Machine-learning estimates, not calculations

Compound & Theory & Remark & Ideal work of separation [J m⁻²] \\
\hline
Pnma Ir3Si4(100) on Pm-3m LuMg(100) & ML-estimated r2SCAN+rVV10 & - & 4.2 \\
BaMg$_{2}$Sb$_{2}$(10$\bar{1}$1) with an YB$_{2}$(10$\bar{1}$1) overlayer & ML-estimated r2SCAN+rVV10 & this method failed a lab check: work of separation & 1.09 \\
Bi$_{2}$MgO$_{6}$(100) with a BAs(110) overlayer & ML-estimated r2SCAN+rVV10 & - & 3.97 \\
Co$_{2}$Al$_{9}$(001) with a TiC(100) overlayer & ML-estimated r2SCAN+rVV10 & - & 2.89 \\
Ba$_{3}$TiS$_{5}$(001) with an InP(100) overlayer & ML-estimated r2SCAN+rVV10 & - & 0.97 \\
P63/mmc TaS2(0001) on I-42d CuGaSe2(103) & ML-estimated r2SCAN+rVV10 & this method failed a lab check: work of separation & 0.38 \\
F-43m GaN(111)A on P42/nmc HfO2(101) & ML-estimated r2SCAN+rVV10 & - & 2.18 \\
P6/mmm CoSn(0001) on Fm-3m CdF2(110) & ML-estimated r2SCAN+rVV10 & this method failed a lab check: work of separation & 0.97 \\
Sb$_{2}$Te$_{3}$(0001) with an InGaO$_{3}$(0001) overlayer & ML-estimated r2SCAN+rVV10 & - & 0.31 \\
Pm-3m TiTc(100) on I4/mmm In(001) & ML-estimated r2SCAN+rVV10 & - & 3.16 \\
Nd$_{2}$S$_{3}$(101) with a Cs$_{2}$HgO$_{2}$(110) overlayer & ML-estimated r2SCAN+rVV10 & - & 0.88 \\
TeO$_{2}$(101) with a TaS$_{2}$(0001) overlayer & ML-estimated r2SCAN+rVV10 & this method failed a lab check: work of separation & 0.27 \\